ML estimates for possibly hypothetical materials.

With ML-r2SCAN+rVV10 with HSE06 band edges, we obtain for a film of Co (0001) on Y2Si2O7 (110) an electron injection barrier of 2.48 eV.
Calculations on a film of Ba (110) on LaAlO3 (10−10) with ML-r2SCAN+rVV10 with HSE06 band edges yield an electron injection barrier of 0.73 eV.